# Output of a DFT surrogate

Compound, Theory, Remark, Schottky barrier Φn [eV]
Pd(100)/1L WSSe (S side down), ML-r2SCAN+rVV10 with HSE06 band edges, this method failed a lab check, 0.91
monolayer SnSe2 on TiN(100), ML-r2SCAN+rVV10 with HSE06 band edges, this method failed a lab check, 0.01
monolayer BiOI on Cu3Au(111), ML-r2SCAN+rVV10 with HSE06 band edges, this method failed a lab check, -0.45
TaC(100)/1L WS2, ML-r2SCAN+rVV10 with HSE06 band edges, this method failed a lab check, 0.22
Ag(110)/1L PdSe2, ML-r2SCAN+rVV10 with HSE06 band edges, this method failed a lab check, 0.69
PdBi2/1L WSSe (S side down), ML-r2SCAN+rVV10 with HSE06 band edges, this method failed a lab check, 0.26
Bi(01-12)/1L Sb2Te3, ML-r2SCAN+rVV10 with HSE06 band edges, this method failed a lab check, -0.15
WSi2(110)/1L PtS2, ML-r2SCAN+rVV10 with HSE06 band edges, this method failed a lab check, 1.09
NbC(100)/1L PtSe2, ML-r2SCAN+rVV10 with HSE06 band edges, this method failed a lab check, 0.55
Rh(100)/1L MoSi2N4, ML-r2SCAN+rVV10 with HSE06 band edges, this method failed a lab check, 0.40
Bi(01-12)/1L MoTe2, ML-r2SCAN+rVV10 with HSE06 band edges, this method failed a lab check, 0.51
monolayer PdS2 on Cr(110), ML-r2SCAN+rVV10 with HSE06 band edges, this method failed a lab check, 1.13